| Crystal | Symmetry | System | Theory | Remark | Result |
|---|---|---|---|---|---|
| monoclinic magnesium oxide Mg$_{2}$O$_{3}$ | Pc, monoclinic | - | ML-r2SCAN+U | - | G-modulus 76 GPa |
| rhombohedral lanthanum titanium oxide La$_{2}$Ti$_{4}$O$_{11}$ | R3c, rhombohedral | vanadium on the Ti site | ML-r2SCAN with HSE06 band edges | further charges may be stable | (0/+) thermodynamic transition level above the valence band edge 2.63 eV |
| monoclinic barium manganese sulfide BaMnS$_{3}$ | C2/c, monoclinic | temperature: 300 K | ML-r2SCAN+rVV10 | - | κ$_{L}$ (isotopically pure) 1.88 W m⁻¹ K⁻¹ |
| LaY2Pd2Ga7 | I-43m | - | ML-r2SCAN | - | K$_{0}$ 93 GPa |
| orthorhombic thallium copper zinc sulfide TlCu$_{3}$ZnS$_{3}$ | Pmm2, orthorhombic | - | ML-HSE06+SOC | - | effective mass of a hole (m*$_{h}$) 0.86 m0 |
| Fm-3m TiN(100) on Ia-3d Y3Al5O12(110) | - | - | ML-r2SCAN+rVV10 with HSE06 band edges | this method failed a lab check | barrier height Φ$_{Bn}$ 1.71 eV |
| monoclinic In$_{5}$Si$_{3}$As$_{8}$ | Pm, monoclinic | - | ML-HSEsol | without LO-TO splitting | highest-frequency Γ mode without LO–TO splitting 455 cm-1 |
| amorphous iron-cobalt-phosphorus (69 at.% Fe, 17 at.% Co and 14 at.% P) | - | - | ML-r2SCAN | a learned potential made the glass | ρ 7.48 g/cm3 |
| rhombohedral scandium tungsten oxide Sc$_{3}$WO$_{6}$ | R32, rhombohedral | - | ML-HSE06 | - | electronic contribution to the dielectric constant 4.95 |
| monoclinic Na$_{7}$ScCd$_{2}$As$_{2}$O$_{12}$ | C2, monoclinic | (20$\bar{1}$) surface plane | ML-r2SCAN | - | specific surface energy 0.68 J/m^2 |
| orthorhombic intermetallic La$_{3}$Ta$_{5}$ | Cmcm, orthorhombic | - | ML-r2SCAN | - | intraband plasma energy at the r2SCAN level 2.73 eV |
| RuTe2 | Pa-3 | Ge on Te's site, in the growth that favours it most | ML-r2SCAN with HSE06 band edges | further charges may be stable | ΔH$_{f}$ (E$_{F}$ = E$_{VBM}$ + E$_{g}$/2) 1.83 eV |